# Values estimated by a neural network for possibly hypothetical materials

[ML-PBEsol] (21-31)-oriented Ta₆HfN₂ surface (P-31m): surface energy = 2.9 J/m2
[ML-r2SCAN+rVV10 with HSE06 band edges] hexagonal Al₅C₃N(0001)/tetragonal ZrO₂(101) heterojunction, coincidence cell 2: valence offset (film less substrate) = 3.1 eV